Estimates, from a fitted model

Each compound, then its ML-estimated volume per atom [Å³]
NiUSe$_{3}$ is 20.8
Th$_{3}$Tb$_{3}$As$_{7}$ is 24.7
NpSi2Os2 is 16.65
PuC$_{2}$ is 14.22
PuRb$_{2}$Br$_{6}$ is 35.9
Th4Sc3Co6Ge5 is 18.65
Th6GaCo2 is 25.8
PuAs$_{2}$H$_{2}$CO$_{6}$ is 13.28
Cu$_{3}$Pu$_{2}$K$_{3}$Se$_{5}$ is 25.3
Fe$_{4}$ThTe$_{12}$ is 25.5
Th$_{6}$PuSm$_{2}$O$_{17}$ is 14.69
U$_{4}$Ru$_{2}$Br$_{10}$O is 27.5
UBa$_{2}$Cs$_{2}$S$_{4}$O$_{2}$ is 28.7
ULiBS$_{5}$ is 20.9
ThPt2Ge2 is 18.75
U3TaB7 is 11.52